Within ML-DFT (r2SCAN), Mg4Au2Ca3 in C2/m (remark: probably metallic, and in good metals electrons carry most of the heat) is found to have a κph,min of 0.479 W m-1 K-1. Within ML-DFT (r2SCAN), Y4AsO3 in Pm-3m is found to have a modulus of hydrostatic compression of 132 GPa. Within ML-DFT (r2SCAN), OsHfC2 in Pnma is found to have a maximum ρλ over the transport axes of 35.7 ×10⁻¹⁶ Ω m². Pb2Cs3F7 in I4/mmm was studied in ML-r²SCAN shifted to the HSE06 gap with spin–orbit coupling, where its index of refraction for c-polarized light (589 nm) equals 1.70. PrNa2Cl5 in Pnma was studied in ML-r²SCAN+rVV10, where its frequency of the highest longitudinal optical (LO) mode at the Γ point equals 278 cm⁻¹. Within ML-hybrid DFT (HSE06), Y4Th4O5N4I6 in P-4m2 is found to have an estimated direct band gap of 3.33 eV. Within ML-DFT (r2SCAN), CuScSb2 in Cmcm is found to have a smallest principal plasma frequency of 2.34 eV. Within ML-DFT (r2SCAN), a neutral oxygen monovacancy (V_O) in AsCrO4 in C2 (O-rich conditions) is found to have a Δμ_tot of 0.00 Bohr magnetons.